Estimates for ideal, clean interfaces

Fm-3m TiN(100) on I4/mmm KrF2(112) by surrogate r²SCAN+rVV10 (remark: this method failed a lab check: work of separation) -> ideal work of separation 3.65 J/m²
Pd(110) (Fm3̄m) covered by Nb₂B₃(010) (Cmcm) by surrogate r²SCAN+rVV10 -> ideal work of separation 4.79 J/m²
Pm-3m RuAl(100) on Ccce AuSn4(010) by surrogate r²SCAN+rVV10 -> ideal work of separation 4.06 J/m²
I-42m V3S(110) on Fm-3m SrS(100) by surrogate r²SCAN+rVV10 (remark: this method failed a lab check: work of separation) -> ideal work of separation 1.1 J/m²
NbN(100) (Fm3̄m) covered by Ru(101̄1) (P6₃/mmc) by surrogate r²SCAN+rVV10 -> ideal work of separation 3.69 J/m²
F-43m CdS(110) on F-43m InAs(100) by surrogate r²SCAN+rVV10 -> ideal work of separation 0.78 J/m²
MgPSe₃(0001) (R3̄) covered by LaCu₂(0001) (P6/mmm) by surrogate r²SCAN+rVV10 (remark: this method failed a lab check: work of separation) -> ideal work of separation 1.92 J/m²
C(111) (Fd3̄m) covered by YI₃(0001) (R3̄) by surrogate r²SCAN+rVV10 -> ideal work of separation 0.5 J/m²
SrSi₆N₈(100) (Imm2) covered by V₂C(010) (Pbcn) by surrogate r²SCAN+rVV10 (remark: this method failed a lab check: work of separation) -> ideal work of separation 3.82 J/m²
AgMg(110) on top of TiO₂(001) (brookite type) by surrogate r²SCAN+rVV10 (remark: this method failed a lab check: a work of adhesion's change between two substrates) -> ideal work of separation 1.15 J/m²
ZnCl₂(100) (Pna2₁) covered by BiTi₈O₇(010) (Cmmm) by surrogate r²SCAN+rVV10 (remark: this method failed a lab check: work of separation) -> ideal work of separation 0.91 J/m²
LiRhO₂(101̄4) (R3̄m) covered by Ni₃Se₂(101̄1) (R32) by surrogate r²SCAN+rVV10 (remark: this method failed a lab check: work of separation) -> ideal work of separation 1.46 J/m²
P63/mmc Tl(10-11) on Fm-3m Cs2PtCl6(111) by surrogate r²SCAN+rVV10 (remark: this method failed a lab check: work of separation) -> ideal work of separation 0.41 J/m²
CuI(110) (F4̄3m) covered by ZnTe(100) (F4̄3m) by surrogate r²SCAN+rVV10 -> ideal work of separation 0.2 J/m²
Imm2 Cu2SnTe3(010) on Pm-3m CsPbBr3(100) by surrogate r²SCAN+rVV10 (remark: this method failed a lab check: work of separation) -> ideal work of separation 0.33 J/m²
LiOH(001) (P4/nmm) covered by CaMg₂N₂(0001) (P3̄m1) by surrogate r²SCAN+rVV10 -> ideal work of separation 0.59 J/m²